Learned estimates of DFT results for real and hypothetical materials (not calculations).

We ran ML-HSE06 + SOC on the interface of MgTe with CdxMg1−xTe (x = 0.625) on CdTe(001) (remark: this method failed a lab check) and found that its valence band offset E_v(MgTe) − E_v(Cd0.625Mg0.375Te) is -0.42 eV.
We ran ML-r2SCAN+rVV10 on amorphous hafnium zinc silicon oxide (Hf0.72Zn0.2Si0.08O1.8) (remark: a learned potential made the glass) and found that its E is 134 GPa.
We ran ML-HSE06 on Y6Ca3Ba4P2F42 (I4/mmm) and found that its predicted band gap is 8.47 eV.
We ran ML-HSE06 + SOC on the interface of Ge1−xSnx (x = 0.09375) with Si1−xGex (x = 0.0625) on Si0.65625Ge0.34375(001) (remark: this method failed a lab check) and found that its valence band offset E_v(Ge0.90625Sn0.09375) − E_v(Si0.9375Ge0.0625) is 1.05 eV.
We ran ML-HSE06 + SOC on the interface of AlAs1−xSbx (x = 0.5625) with InAs1−xPx (x = 0.6875) on In0.75Ga0.25As(110) (remark: this method failed a lab check) and found that its valence band offset E_v(AlAs0.4375Sb0.5625) − E_v(InAs0.3125P0.6875) is 0.27 eV.
When Zr6V2O17 (C2) is calculated with ML-r2SCANh, the ion-clamped dielectric constant is 4.92.
We ran ML-r2SCAN on W2ZnLa2Ba2O12 (R-3) (remark: without LO-TO splitting) and found that its highest optical phonon frequency at Γ is 824 cm⁻¹.
When a FeSr5Si6O18(0 0 1) slab (P-1) (from the bulk band edges) is calculated with ML-HSE06, the VBM depth below vacuum is 4.91 eV.
We ran ML-r2SCAN on a neutral missing barium atom (VBa) in Cu2Pd3Ba (P6/mmm) (in the barium-rich limit) and found that its formation energy is 4.16 eV.
We ran ML-r2SCAN on Nb3MnAcTe2O7 (P2_1/c) and found that its predicted band gap is 0.58 eV.
We ran ML-r2SCAN+rVV10 on an Al(111) coating on Ca-terminated CaTiO3(010) (remark: this method failed a lab check) and found that its W_sep is 1.09 J/m2.
When the interface of InxAl1−xAs (x = 0.5625) with Si1−xGex (x = 0.34375) on Si0.59Ge0.41(001) is calculated with ML-HSE06 + SOC (remark: this method failed a lab check), the valence band offset E_v(In0.5625Al0.4375As) − E_v(Si0.65625Ge0.34375) is 0.05 eV.
When Nb3Ge5 (P-4n2) is calculated with ML-r2SCAN, the plasma energy ħω_p (r2SCAN) is 2.27 eV.
When ScBaBS4 (P2_1/m) (temperature: 300 K) is calculated with ML-r2SCAN, the k_L (no isotope scattering) is 1.56 W m⁻¹ K⁻¹.
When a Bi(0001) coating on Bi2O3(010) is calculated with ML-r2SCAN+rVV10 with HSE06 band edges, the Schottky barrier height for electrons is 1.39 eV.
When a Fe(110) coating on MgSiN2(100) is calculated with ML-r2SCAN+rVV10 (remark: this method failed a lab check), the W_sep is 2.59 J/m2.
We ran an ML model of the study of adsorption in HSE06+D4 (starting from r2SCAN's structures) on a LaBa3B24(4 1 1) slab (Im-3m) and found that its HSE06+D4 adsorption energy of hydrogen is -1.08 eV.
When amorphous MgHfSiSrON (24.3 at.% Mg, 9.6 at.% Hf, 7.3 at.% Si, 4.6 at.% Sr, 36.8 at.% O and 17.3 at.% N) is calculated with ML-r2SCAN with HSE06's shift (remark: a learned potential made the glass; this method failed a lab check), the predicted band gap energy by the Tauc method is 3.98 eV.
We ran ML-r2SCAN on a dilute solid solution of phosphorus in Ag (silver) and found that its solution energy E_sol (elemental solute reference) is 0.77 eV.
When the (11-22) surface of YScCu2Ge2 (P-3m1) is calculated with ML-RPBE, the chlorine adsorption energy calculated with the RPBE functional is -2.45 eV.
When a Ta2C(0001) (P-3m1) contact to Bi2O2S(021) (Pnnm) is calculated with ML-r2SCAN+rVV10 with HSE06 band edges (remark: this method failed a lab check), the Schottky barrier height for electrons is -0.39 eV.
We ran ML-PBEsol+U on SrCu4O8 (R-3m) and found that its static dielectric constant is 13.4.
When HfSc2C2 (C2/c) is calculated with ML-r2SCAN, the intraband plasma frequency is 2.88 eV.
We ran ML-r2SCAN, quasi-harmonic to first order on Bi18O21N4 (R32) and found that its direction-averaged linear expansion coefficient α_L(300 K) computed with the r2SCAN functional is 10.7 ppm/K.